Surrogate-model predictions

estimated hybrid DFT (HSE06) run on 2H-MoS2 in #194, (N_S–Sb_Mo) defect complex (remark: shallow levels aren't counted) finished: transition level above valence band (0/-1) = 0.2 eV
estimated hybrid DFT (HSE06) run on cubic ZnS, pair made of a Cr interstitial defect and a B-for-Zn substitution (remark: shallow levels aren't counted) finished: transition level above valence band (+3/+2) = 0.59 eV
estimated hybrid DFT (HSE06) run on GaN, (Mg_Ga–V_Ga) defect complex (remark: shallow levels aren't counted) finished: transition level above valence band (0/-1) = 1.25 eV
ML-estimated hybrid DFT (HSE06) run on rutile SnO2 in P42/mnm, Ga on Sn's site next to Ni on Sn's site (remark: shallow levels aren't counted) finished: transition level above valence band (-1/-2) = 1.76 eV